Approximate values: calculated results with some random noise added.

For P63mc AlN(10-10) on Pnma LaYO3(110), the VBO (film relative to the substrate) at the approximate r2SCAN+rVV10 with HSE06 band edges level of theory is 0.6 eV.
Checked the approximate r2SCAN meta-GGA ΔE<sub>seg</sub> (bulk Si → interface) for Ga in place of Ge or Si at the interface of Si on Si0.75Ge0.25(001) (1.66×10¹⁴ per cm²) (remark: the alloy is an ordered stand-in) and got about -0.1 eV.
Result for the Y<sub>2</sub>Ti<sub>2</sub>O<sub>7</sub>(100) [Fd-3m]/BiVO<sub>4</sub>(010) [Pbcn] heterojunction, approximate r2SCAN+rVV10 with HSE06 band edges level, CBO (film relative to the substrate): 1.16 eV.
System: the complex formed by substitutional N and the O interstitial (N<sub>Si</sub>–O<sub>i</sub>) in c-silicon; functional: approximate HSE06 hybrid DFT; transition level ε(-/0) measured from the VBM: 0.79 eV.
If you need the grain boundary segregation energy per defect for a Σ27(115) grain boundary in Co with Si for its tight atom, approximate r2SCAN (VASP, cutoff ev: 450, mesh ang: 32) gives about 0.19 eV.
[approximate r2SCAN+rVV10 with HSE06 band edges] The VBO (bottom layer relative to the top layer) for PtS2 on HfSSe (remark: this method failed a lab check: barrier for holes) is 1.05 eV.
Result for the 2D heterostructure WSSe/ZrSe<sub>2</sub>, approximate r2SCAN+rVV10 with HSE06 band edges level, CBO (top layer relative to the bottom layer): about 2.0 eV.
The approximate r2SCAN meta-GGA value of the change in the band discontinuities (GaAs minus germanium) for selenium occupying the germanium site at the interface of GaAs grown on (001)-oriented germanium (1.55 × 10¹⁴ atoms per square centimeter) is about 0.36 eV.
We report the approximate HSE06 hybrid DFT energy of segregation to the interface from within GaAs for O incorporated on the As sublattice at the Al<sub>0.25</sub>Ga<sub>0.75</sub>As-on-GaAs(001) interface (1.56 × 10¹⁴ atoms per square centimeter) as -0.5 eV.
For the complex formed by a Na-on-Ca substitution and a F-site vacancy (Na<sub>Ca</sub>–V<sub>F</sub>) in fluorite calcium fluoride, the approximate HSE06 hybrid DFT complex binding energy (Fermi energy at mid-gap, energy released on pairing) is about 0.97 eV.
The approximate r2SCAN meta-GGA number for the E<sub>rel</sub> (lowest found at r = 3.21 Å, q = 0, zero at the nearest pair) of the complex formed by an Al-on-Si substitution and an O-on-N antisite (Al<sub>Si</sub>–O<sub>N</sub>) in sinoite (disilicon dinitride oxide) is 0.70 eV.
